Calculated results with some random noise added

Be on Si's site next to Ge on Si's site in 4H-SiC [P63mc] was studied in approximate DFT-HSE06, where its binding energy E_b (neutral pair from neutral constituents, isolated defects minus complex) equals -0.16 eV.